Surrogate-model predictions

formula, theory, remark, result
La(0001) [P6_3/mmc] on La2O3(0001) [P-3m1], surrogate r2SCAN+rVV10, this method failed a lab check: work of separation, ideal work of separation (W_sep) 1.4 J/m²
ScN(001) covered by Zr(0001), surrogate r2SCAN+rVV10, this method failed its lab check, separation work 2.3 J/m²
P-4m2 Ga2AsP(100) [zincblende (110)] on Cmcm La3TaO7(001), surrogate r2SCAN+rVV10, -, ideal work of separation (W_sep) 1.3 J/m²
P63/mmc Ho(10-10) on Pm-3m ThRh3(110), surrogate r2SCAN+rVV10, -, ideal work of separation (W_sep) 4.5 J/m²
Cr3C2(001) [Pnma] on YMg(110) [Pm-3m], surrogate r2SCAN+rVV10, -, ideal work of separation (W_sep) 3.4 J/m²
NbP(001) [I4_1md] on MgCu2(100) [Fd-3m], surrogate r2SCAN+rVV10, -, ideal work of separation (W_sep) 3.3 J/m²
PtSe2(0001) [P-3m1] on K2Se3(110) [Cmc2_1], surrogate r2SCAN+rVV10, this method failed a lab check: work of separation, ideal work of separation (W_sep) 0.3 J/m²
LaRh2(110) [Fd-3m] on Ag(111) [Fm-3m], surrogate r2SCAN+rVV10, -, ideal work of separation (W_sep) 2.3 J/m²
SrPd2(110) [Fd-3m] on Ti2O(01-11) [P-3m1], surrogate r2SCAN+rVV10, -, ideal work of separation (W_sep) 2.5 J/m²
PdGe(101) [Pnma] on SnO2(100) [P4_2/mnm], surrogate r2SCAN+rVV10, this method failed a lab check: work of separation, ideal work of separation (W_sep) 1.1 J/m²
Ti-terminated Ti5Si3(10−11) covered by Ce(001), surrogate r2SCAN+rVV10, "this method has passed no lab check, and failed one on pairs that react", separation work 2.9 J/m²
ZrSi(111) [Cmcm] on Mo(100) [Im-3m], surrogate r2SCAN+rVV10, -, ideal work of separation (W_sep) 4.1 J/m²
I4/mmm TiAl3(112) on Pnma Ca2SiO4(010), surrogate r2SCAN+rVV10, this method failed a lab check: work of separation, ideal work of separation (W_sep) 1.2 J/m²
HfSi(001) [Pnma] on Ru(10-10) [P6_3/mmc], surrogate r2SCAN+rVV10, -, ideal work of separation (W_sep) 4.2 J/m²
Ir4Si5(001) [P2_1/m] on ZrTe(10-10) [P-6m2], surrogate r2SCAN+rVV10, -, ideal work of separation (W_sep) 0.9 J/m²
AgMg(110) on V-ended VB2(0001) (aluminium diboride structure), surrogate r2SCAN+rVV10, "this method has passed no lab check, and failed one on pairs that react", separation work 3.2 J/m²